Estimates for ideal, clean interfaces

{"compound": "P-6m2 LiPd(10-11) on P42/mnm TiO2(101)", "method": "ML-predicted r2SCAN+rVV10", "remark": "this method failed a lab check: work of separation", "work of separation [J/m²]": 1.89}